Machine-learned estimates follow: all values approximate what the named method would give, and none is a calculation or measurement. Some random noise has been added.

ML-r2SCAN | a single Ta interstitial at the junction of Ti3Ga and Si(111) (remark: an idealized interface) | segregation energy (dopant energy at the best interface site minus that inside the semiconductor) | -3.3 eV
At the ML-HSE06 level, the neutral-state binding energy for one Co atom in an interstitial position as a nearest neighbour of the Cl interstitial in ZnS is 2.87 eV.
What does ML-HSE06 give for the defect binding energy (pair and separate parts all uncharged, positive means bound) of a complex of a single Br atom replacing O and an interstitial H atom at nearest-neighbour separation in SiO2 (P3221)? -0.5 eV.
The ML-r2SCAN number for the segregation energy (minimum dopant energy over interface sites minus its energy within the semiconductor) of a single W interstitial at the buried interface of Mg (hcp)-covered Si(110) (remark: an idealized interface) is -1.3 eV.
The ML-HSE06 prediction for the defect binding energy (pair and separate parts all uncharged, positive means bound) of the nearest-neighbour configuration of Ni at an interstitial site and substitutional Pd in Si is about 1.6 eV.
